Learned estimates of DFT results for known or invented materials (not first-principles results)

1. Ba$_{3}$F$_{24}$Ga$_{4}$Na$_{4}$Sr in Pmma: ML-r2SCAN hole mass 17.8 m_0
2. Ba$_{4}$P$_{4}$Si in P4$_{2}$/nmc: ML-r²SCAN+rVV10 hole mass 0.99 m_0
3. La3In4S9 in P-1: ML-r2SCAN hole mass 1.89 m_0
4. Sr4Hf2SnS3F14 in C2/c: ML-r2SCAN hole mass 5.5 m_0